Surrogate-model predictions

With surrogate HSE06, we obtain for one N atom in an interstitial position as a nearest neighbour of substitutional In on the Hf site in m-HfO2 a pair binding energy for a Fermi level at mid-gap of -0.02 eV.
With surrogate HSE06, we obtain for a nearest-neighbor pair of zirconium on the aluminum site and a N_Al substitution in wurtzite AlN [P63mc] a defect-pair binding energy for N_Al(0) + Zr_Al(+1) → N_Al–Zr_Al(+1) of 0.95 eV.
With ML-HSE06, we obtain for C replacing a Si atom next to substitutional I on the C sublattice in 4H-SiC (remark: shallow levels aren't counted) a (+3/+2) level measured from the valence band maximum of 1.3 eV.
Calculations on a nearest-neighbor pair of Ti on the Ga site and Ag replacing a Ga atom in wurtzite GaN [P63mc] with ML-HSE06 yield a binding energy (attraction positive) for Ag_Ga(-2) + Ti_Ga(+1) → Ag_Ga–Ti_Ga(-1) of 1.18 eV.
With surrogate r2SCAN, we obtain for As_O with a neighbouring V_O in charge state -1 in Al2O3 (corundum) a migration barrier of 4.73 eV.
With estimated HSE06, we obtain for the Ca_Ga-Re_Ga pair in β-Ga2O3 (remark: shallow levels aren't counted) a thermodynamic charge transition level (+2/+1) from the valence band of 1.83 eV.
Calculations on a complex of a Ca_Si substitution and Ga substituting for Si in α-quartz SiO2 [P3221] with ML-predicted HSE06 yield a binding energy evaluated at the conduction band's bottom of -1.95 eV.
Calculations on a vacancy of O next to interstitial Be in monoclinic ZrO2 with estimated HSE06 yield a binding energy (positive if they attract) (Fermi level at mid-gap) of -0.53 eV.